Within ML-r2SCAN+rVV10 with HSE06 band edges, Ga(010) on Al2O3(01−12) (corundum type) is found to have a Schottky barrier height for electrons of 3.86 eV.
Cr(110) on Sr-terminated orthorhombic perovskite-type SrZrO3(010) was studied in ML-r2SCAN+rVV10 with HSE06 band edges, where its Schottky barrier height for electrons equals 1.29 eV.
Within ML-r2SCAN+rVV10 with HSE06 band edges, Fe(110) on HfGeO4(001) (scheelite structure) is found to have a Schottky barrier height for electrons of 2.04 eV.
W(110) on C(110) (diamond structure) was studied in ML-r2SCAN+rVV10 with HSE06 band edges, where its Schottky barrier height for electrons equals 4.09 eV.